Machine-learning estimates for materials that may not exist (not calculations)

Calculations on Li₂Gd₂B₃Mo₁₀O₂₈ [Pnma] with ML-r2SCAN+U yield a Debye temperature from the mean lattice vibrational frequency of 824 K.
Calculations on Li2PrCl5 [Pnma] with ML-r2SCAN+rVV10 yield a Debye temperature from the mean lattice vibrational frequency of 343 K.